Task: estimate the ML-r2SCAN+rVV10 result for AsCl6Rb (space group No. 216).
Answer: mean electron mass 0.50 m_e

Task: estimate the ML-r2SCAN+rVV10 result for Cd3Sn3Te2O10 (space group P21/c).
Answer: mean electron mass 1.13 m_e

Q: What does ML-r²SCAN give for Ge5Hf3O20Ti2 (space group No. 33)?
A: The mean electron mass is 11.9 m_e.

Task: estimate the ML-r²SCAN result for SrLi3La9ZnGe3S23 (space group Pbca).
Answer: mean electron mass 1.74 m_e

Task: estimate the ML-r2SCAN+U result for Cr2PaNb2O7 (space group C2/m).
Answer: mean electron mass 2.9 m_e

Q: What does ML-r²SCAN give for AgCuS3Zr (space group No. 62)?
A: The mean electron mass is 1.11 m_e.

Task: estimate the ML-r2SCAN+rVV10 result for PO2(IO3) (space group Cc).
Answer: mean electron mass 1.47 m_e

Task: estimate the ML-r2SCAN+rVV10 result for GeMn3Sc2Te16Zn9 (space group No. 1).
Answer: mean electron mass 2.44 m_e

Q: What does ML-r²SCAN give for Hg2Mn4O8Sn (space group No. 21)?
A: The mean electron mass is 0.38 m_e.

Task: estimate the ML-r²SCAN result for CaO6WZr (space group No. 163).
Answer: mean electron mass 3.3 m_e

Task: estimate the ML-r2SCAN+rVV10 result for CaSr5As4 (space group C2/m).
Answer: mean electron mass 0.40 m_e

Q: What does ML-r²SCAN give for AsO6RuSr (space group No. 15)?
A: The mean electron mass is 6.2 m_e.